The ML-estimated forbidden gap of In2Pb3Se6 is of order 0.24 eV.
Meanwhile, the ML-estimated E_g of Ba0.05Eu0.95Te is 2.21 eV.